Crystal & Symmetry & System & Method & Remark & Result \\
\hline
Sr2Ce3Cr5Co5N30 & C2 & - & ML-r²SCAN & - & modulus of rigidity 52 GPa \\
Cs2Rb3Sr4TlBr14 & I4/mmm & - & ML-r²SCAN+rVV10 & - & formation energy from the elements -2.1 eV/atom \\
Mo(BiO4)Cl & C2/c & (110) slab, from the bulk band edges & ML-HSE & - & ionization energy 8.7 eV \\
La3Ta3Te4O8 & Fddd & - & ML-GW (G₀W₀@r²SCAN) & - & predicted energy gap 1.4 eV \\
YBe8GeSb4Te9 & P-1 & - & ML-r²SCAN+rVV10 & - & modulus of rigidity 29 GPa \\
Si-Al-O-N glass (cation ratio Si:Al = 86:14, N/(N+O) = 0.28) & - & - & ML-r²SCAN & a learned potential made the glass & static relative permittivity εr 5.5 \\
amorphous Sb86La14 oxide & - & - & ML-r²SCAN & a learned potential made the glass & per-atom formation energy -2.0 eV/atom \\
Y2Au5Si3 & Cmc21 & - & ML-r²SCAN & - & ħω_p 2.9 eV \\
Ru (0001) contact to PtS2 monolayer & - & - & ML-r²SCAN+rVV10 & - & Wad (unrelaxed) 2.0 J m⁻² \\
Cu2MnTe2 & F-43m & at 300 K & ML-r²SCAN & - & isotope-pure lattice thermal conductivity (LTC) 2.2 W/(m·K) \\
RbCd8TeO6F11 & P212121 & - & ML-r²SCAN & - & bulk modulus 94 GPa \\
NiS (02-21) [R3m]/BaSnO3 (100) [Pm-3m] & - & - & ML-r²SCAN+rVV10 with HSE06 band edges & this method failed a lab check & electron barrier height 0.4 eV \\
In5Ga5Se3S2 & Pmm2 & - & ML-HSE & - & predicted energy gap 0.0 eV \\
Sc2Mg2(CN2)N2 & P63/mmc & - & ML-HSE & - & electronic contribution to the dielectric constant 5.5 \\
C8H10ClN3O & P-1 & - & ML-HSE06 with spin-orbit coupling where it matters & - & electron band mass 5 m₀ \\
Al0.9375Ga0.0625N/Mg0.1875Zn0.8125O on GaN(0001) & - & - & ML-HSE06 + SOC & this method failed a lab check & VBO (Al0.9375Ga0.0625N relative to Mg0.1875Zn0.8125O) -0.4 eV \\